Rough figures, taken from calculations and perturbed at random.

Note on the Cu Σ7(123) GB co-doped with S (interstitial site 3) and C (tight substitutional site) in a 2× cell: ΔE_seg per defect with approximate r2SCAN (Ansatz, on a learned potential's structure, grain ang: 14, mesh ang: 32, relaxed ang: 10) is -0.59 eV.
According to approximate HSE06 (Ansatz, on a learned potential's structure, coarse mesh), the ΔE_seg per defect for the N-doped W Σ5(100) twist GB (interstitial site 2) equals about -3.37 eV.
We consider a Σ17(530) grain boundary in Mo with O at interstitial site 2, for which the approximate r2SCAN ΔE_seg per defect is about -2.73 eV.
Q: What is the approximate r2SCAN (Ansatz, on a learned potential's structure, mesh ang: 32) ΔE_seg per defect for Mo Σ11(113) GB + C (interstitial, site 1)? A: about -2.99 eV.
The approximate HSE06 (Ansatz, on a learned potential's structure, coarse mesh) prediction for the ΔE_seg per defect of a (10-11) grain boundary in Ru with O in hole 1 and O in hole 2 is -1.5 eV.
Q: What is the approximate r2SCAN (Ansatz, on a learned potential's structure, coarse mesh) ΔE_seg per defect for a (11-22) grain boundary in Ru with S in hole 2? A: about 0.05 eV.
Checked the approximate r2SCAN (Ansatz) ΔE_seg per defect for a Σ9(221) coincidence-site-lattice boundary in cobalt hosting sulfur in interstitial cavity no. 1 and got -0.53 eV.
With exchange and correlation described by approximate r2SCAN, the ΔE_seg per defect for a (21-30) GB in Ru with S occupying interstitial site 1 and C substituting for Ru at the expanded site is -1.05 eV.
Approximate r2SCAN predicts the ΔE_seg per defect for a (10-13) grain boundary in Ru with O in hole 1 and O in hole 2 and O for its tight atom to be -1.2 eV.
Approximate r2SCAN (VASP, on a learned potential's structure, cutoff ev: 450, mesh ang: 32, semicore: True) puts the ΔE_seg per defect for a Σ7(123) grain boundary in Mo, second form, with C for its tight atom at -3.04 eV.
Note on a Σ5(310) Mo GB with O_Mo at the loose site in a cell enlarged by a factor of 2: ΔE_seg per defect with approximate r2SCAN is -1.17 eV.
